Y3ScPtAu [P-6] was studied in ML-DFT-r2SCAN, where its heat of formation equals -0.81 eV per atom.
Within ML-DFT-r2SCAN, orthorhombic CaZn3In4F20 [P212121] is found to have an average LTC at 300 K excluding isotope scattering, from r2SCAN Boltzmann transport calculations of 1.43 W m-1 K-1.